Properties predicted by machine learning for real and hypothetical materials:

| compound | space group | system | functional | formation energy E_f [eV] |
|---|---|---|---|---|
| CuCoTe4 | P2/c, no. 13 | neutral tellurium vacancy, under tellurium-rich conditions | ML-r²SCAN | 1.26 |
| KRb3Ca6Ru5O23 | P2/c, no. 13 | neutral oxygen vacancy, under oxygen-rich conditions | ML-r²SCANh | 0.47 |
| Sb7Te2As8Se21 | P-62m | neutral Se vacancy, Se-rich | ML-r²SCAN+rVV10 | 0.73 |
| Ca11Y3Al4Pt | P3m1 | neutral Ca vacancy, Ca-rich | ML-r²SCAN | 0.74 |
| CuBe4 | R-3m | neutral Cu vacancy, Cu-rich | ML-r²SCAN | 1.49 |
| Ni5Ga2As | Cmmm, no. 65 | neutral arsenic vacancy, under arsenic-rich conditions | ML-r²SCAN | 1.30 |
| Ba2BiRhSe5 | Pnma, no. 62 | neutral bismuth vacancy, under bismuth-rich conditions | ML-r²SCAN+rVV10 | 2.54 |
| Pr2ScNbO7 | Imma | neutral O vacancy, O-rich | ML-r²SCAN | 5.94 |
| La3Pt2Mg3 | Cmcm, no. 63 | neutral magnesium vacancy, under magnesium-rich conditions | ML-r²SCAN | 1.09 |
| distrontium magnesium disilicate (Sr2MgSi2O7) | P-42_1m, no. 113 | neutral strontium vacancy, under strontium-rich conditions | ML-r²SCAN | 11.16 |
| Cs3Ru4O12 | I4/m | neutral O vacancy, O-rich | ML-r²SCAN | 1.22 |
| BaP2 | P21/c | neutral Ba vacancy, Ba-rich | ML-r²SCAN | 4.09 |
| Ag3YMg2O6 | C2/m, no. 12 | neutral yttrium vacancy, under yttrium-rich conditions | ML-r²SCAN | 12.29 |
| Ag2ZnHfTe2S2 | Fmm2 | neutral Ag vacancy, Ag-rich | ML-r²SCAN+rVV10 | 0.23 |
| WIr | Pmma | neutral Ir vacancy, Ir-rich | ML-r²SCAN | 3.73 |
| KCl5 | P-1, no. 2 | neutral chlorine vacancy, under chlorine-rich conditions | ML-r²SCAN+rVV10 | 0.71 |
| Ac3Al2RhO9 | P-3m1, no. 164 | neutral oxygen vacancy, under oxygen-rich conditions | ML-r²SCAN | 4.54 |
| AgCdGaTe3 | Cm | neutral Te vacancy, Te-rich | ML-r²SCAN+rVV10 | 1.83 |
| InNi7O12 | Fm-3m, no. 225 | neutral oxygen vacancy, under oxygen-rich conditions | ML-r²SCAN | 1.96 |
| Li17Hf15N16 | Cmm2, no. 35 | neutral nitrogen vacancy, under nitrogen-rich conditions | ML-r²SCAN | 4.23 |
| V4BBi | C2/m, no. 12 | neutral boron vacancy, under boron-rich conditions | ML-r²SCAN | 2.44 |
| W5AuBi | P3m1, no. 156 | neutral bismuth vacancy, under bismuth-rich conditions | ML-r²SCAN | 1.31 |
| Ag4Br5F2 | C2/m, no. 12 | neutral silver vacancy, under silver-rich conditions | ML-r²SCAN+rVV10 | 1.22 |
| potassium trithiostannate (K2SnS3) | Cmc2_1, no. 36 | neutral potassium vacancy, under potassium-rich conditions | ML-r²SCAN | 4.00 |